SiO₂/HfO₂ (amorphous, oxide dipole layer with Th/Ce = 75/25) was studied in ML-r²SCAN (remark: a learned potential made the glass; this method failed a lab check; the HfO2 is largely crystalline), where its threshold shift equals -0.440 V.
amorphous SiO2/HfO2 with an oxide layer of 75% Al and 25% Ga was studied in ML-r²SCAN (remark: a learned potential made the glass; this method failed a lab check; the HfO2 is largely crystalline), where its threshold shift equals 0.195 V.
Within ML-r²SCAN, SiO₂/HfO₂ (amorphous, oxide dipole layer with Yb/U = 50/50) (remark: a learned potential made the glass; this method failed a lab check; the HfO2 is largely crystalline) is found to have a threshold shift of -0.111 V.
amorphous SiO2/HfO2 with an oxide layer of 75% Bi and 25% Mg was studied in ML-r²SCAN (remark: a learned potential made the glass; this method failed a lab check; the HfO2 is largely crystalline), where its threshold shift equals -0.658 V.
the amorphous SiO₂/HfO₂ interface with 10.9×10¹⁴ cations per cm² (50% B, 50% Ba) added as an oxide layer was studied in ML-r²SCAN (remark: a learned potential made the glass; this method failed a lab check; the HfO2 is largely crystalline), where its threshold shift equals -0.969 V.
Within ML-r²SCAN, SiO₂/HfO₂ (amorphous, oxide dipole layer with K/Ta = 75/25) (remark: a learned potential made the glass; this method failed a lab check; the HfO2 is largely crystalline) is found to have a threshold shift of -1.542 V.
SiO₂/HfO₂ (amorphous, oxide dipole layer with Na/Dy = 75/25) was studied in ML-r²SCAN (remark: a learned potential made the glass; this method failed a lab check; the HfO2 is largely crystalline), where its threshold shift equals -1.351 V.
amorphous SiO2/HfO2 with an oxide layer of 50% Ca and 50% V, at 3.6×10¹⁴ cations/cm² was studied in ML-r²SCAN (remark: a learned potential made the glass; this method failed a lab check; the HfO2 is largely crystalline), where its threshold shift equals -0.462 V.